Estimates from a network trained on simulations:

Formula	Functional	Remark	Schottky barrier height for electrons [eV]
YRh5 on Si(110)	ML-r2SCAN with HSE06 band edges	this method failed a lab check	0.58
CaAl2/AlGaN2(0001) interface	ML-r2SCAN with HSE06 band edges	this method failed a lab check	1.07